# A fitted model's guesses for possibly hypothetical materials (not simulated directly)

[ML-r2SCAN+rVV10] Cu3Au(111) bonded to Mo-ended Mo3Si(001) (remark: this method failed a lab check): work of separation = 3.23 J/m²
[ML-r2SCAN+rVV10] In(101) bonded to PtSi(111) (remark: this method failed a lab check): work of separation = 1.73 J/m²
[ML-r2SCAN+rVV10] CuAu(101) on BaSO4(100) (baryte structure) (remark: this method failed a lab check): work of separation = 0.47 J/m²
[ML-r2SCAN+rVV10] Co(0001) bonded to V-ended V3Si(111) (remark: this method failed a lab check): work of separation = 4.24 J/m²
[ML-r2SCAN+rVV10] CuZn(110) bonded to Mo2B(101) (remark: this method failed a lab check): work of separation = 3.64 J/m²
[ML-r2SCAN+rVV10] CoAl(110) bonded to BaWO4(001) (remark: this method failed a lab check): work of separation = 0.68 J/m²
[ML-r2SCAN+rVV10] Rh(001) bonded to Ti2N(101) (remark: this method failed a lab check): work of separation = 4.64 J/m²
[ML-r2SCAN+rVV10] Li(110) bonded to PdSi(111) (remark: this method failed a lab check): work of separation = 2.28 J/m²
[ML-r2SCAN+rVV10] Cu(001) bonded to CaF2(110) (remark: this method failed a lab check): work of separation = 0.53 J/m²
[ML-r2SCAN+rVV10] Co(0001) on MgO(110) (rock salt structure) (remark: this method failed a lab check): work of separation = 2.00 J/m²
[ML-r2SCAN+rVV10] Ta(110) bonded to HfC(001) (remark: this method failed a lab check): work of separation = 3.47 J/m²
[ML-r2SCAN+rVV10] K(110) on TiO2(110) (rutile structure) (remark: this method failed a lab check): work of separation = 1.50 J/m²